Compound	Space group	Method	Conduction-band polaron binding energy [meV]
tellurium disulfide	P1, triclinic	ML-r2SCAN+rVV10 and r2SCAN	15